Estimated by a model fitted to DFT

Q: What does ML-estimated r²SCAN+rVV10 give for a film of I41/a calcium molybdate (101) on P63/mmc lithium peroxide (0001)?
A: The work of separation per unit area is 1.2 J m⁻².

Task: estimate the ML-estimated r²SCAN+rVV10 result for a film of I4/mcm pentatantalum trisilicide (211) on P4/mmm CoPt (100).
Answer: work of separation per unit area 4.8 J m⁻²

Q: What does ML-estimated r²SCAN+rVV10 give for a film of R32 nickel subsulfide (10-11) on Fm-3m hafnium nitride (100)?
A: The work of separation per unit area is 2.1 J m⁻².

Q: What does ML-estimated r²SCAN+rVV10 give for a film of Fm-3m PtSn2 (110) on R-3m CaGa2As2 (10-14) (remark: this method failed a lab check: work of separation)?
A: The work of separation per unit area is 0.9 J m⁻².

Q: What does ML-estimated r²SCAN+rVV10 give for a film of I4/mcm cobalt distannide (101) on P63/m Ba4Ta2O9 (10-10) (remark: this method failed a lab check: work of separation)?
A: The work of separation per unit area is 0.4 J m⁻².

Q: What does ML-estimated r²SCAN+rVV10 give for a film of I4/mmm titanium hydride (101) on Fm-3m LaMg3 (110)?
A: The work of separation per unit area is 1.7 J m⁻².

Q: What does ML-estimated r²SCAN+rVV10 give for the lanthanum gallate (100) (orthorhombic perovskite type)/gallium (010) interface (remark: this method failed a lab check: a work of adhesion's change between two substrates)?
A: The interface separation energy is 1.2 J m⁻².

Task: estimate the ML-estimated r²SCAN+rVV10 result for a film of Pm-3m cesium bromide (110) on Fm-3m cesium zirconium chloride (110).
Answer: work of separation per unit area 0.2 J m⁻²

Q: What does ML-estimated r²SCAN+rVV10 give for a film of P6/mmm BaAg5 (10-10) on Cmcm scandium monosilicide (001)?
A: The work of separation per unit area is 1.8 J m⁻².

Q: What does ML-estimated r²SCAN+rVV10 give for a film of C2/m aluminum niobate (001) on Pnnm bismuth oxysulfide (110)?
A: The work of separation per unit area is 0.9 J m⁻².

Q: What does ML-estimated r²SCAN+rVV10 give for a film of Pm-3m NbRh3 (100) on R-3m lithium cobalt oxide (10-14) (remark: this method failed a lab check: work of separation)?
A: The work of separation per unit area is 3.4 J m⁻².

Task: estimate the ML-estimated r²SCAN+rVV10 result for Pm-3m PrHg(110) on Pm-3m MgAu(111).
Answer: work of separation per unit area 1.9 J m⁻²